Surrogate-model predictions

Calculations on a TiAl3(112)/Li(110) stack with estimated r2SCAN+rVV10 yield a work of separation per unit area of 1.69 J m⁻².
Calculations on a ZrRu(110)/TmTl(111) stack with estimated r2SCAN+rVV10 yield a work of separation per unit area of 2.78 J m⁻².